Values estimated by a neural network for known or invented materials (not calculations).

Compound  Functional  Remark  Formation energy [eV per atom]
amorphous 50.8In2O3·36.1SnO2·13.1Ga2O3  ML-r2SCAN+rVV10  a learned potential made the glass  -1.81
amorphous 84.4SiO2·15.6Li2O  ML-r2SCAN+rVV10  a learned potential made the glass  -2.88
amorphous 72.4Bi2O3·27.6MgO  ML-r2SCAN+rVV10  a learned potential made the glass  -1.46
Ca59Ta27La14 glass  ML-r²SCAN  a learned potential made the glass  0.26
amorphous Ge4P69Se27  ML-r2SCAN+rVV10  a learned potential made the glass  0.04
amorphous Si5As14Sb9Se72  ML-r2SCAN+rVV10  a learned potential made the glass  -0.08
amorphous Fe72B13Nb15  ML-r²SCAN  a learned potential made the glass  0.07
amorphous Zn65H35 (2.218 g/cm3)  ML-r2SCAN+rVV10  a learned potential made the glass  0.15